Ba6PSe2Cl3 in C2/m by ML-r²SCAN+rVV10 -> estimated bandgap 0.00 eV
amorphous Zr0.42Ta0.38Nb0.2Ox by ML-r²SCAN+rVV10 (remark: a learned potential made the glass) -> density 6.20 g/cm^3
MnGaBrCl4 in C2/m by ML-r²SCAN+U -> estimated bandgap 3.62 eV
NaLi3U2Se6 in I422 by ML-r²SCAN -> bulk modulus K 40.9 GPa
KCl(110)/Y2Ti2O7(110) stack by ML-r²SCAN+rVV10 (remark: this method failed a lab check) -> ideal work of separation (W_sep) 0.47 J/m²
LiZn2BS4 in I-42m by ML-r²SCAN -> electron band mass 0.38 m_e
TiZn6Ge2Te4O8 (010) in P2_1/c, from the bulk band edges by ML-HSE06 -> valence band maximum below the vacuum level 5.81 eV
amorphous Te0.51Al0.39Ti0.1Ox by ML-r²SCAN with HSE06's shift (remark: a learned potential made the glass; this method failed a lab check) -> estimated Tauc band gap 3.83 eV